ML estimates for materials that may not exist (not simulated directly)

Calculations on orthorhombic BiNa2SbO8 in Cmmm, no. 65 with ML-r2SCAN shifted to the HSE06 gap yield an energy at which direct absorption first reaches 1 per micrometre of 2.87 eV.

With ML-r2SCAN shifted to the HSE06 gap, we obtain for triclinic Ag8Sc9Na4As3S24 in P-1, no. 2 an energy at which direct absorption first reaches 1 per micrometre of 2.52 eV.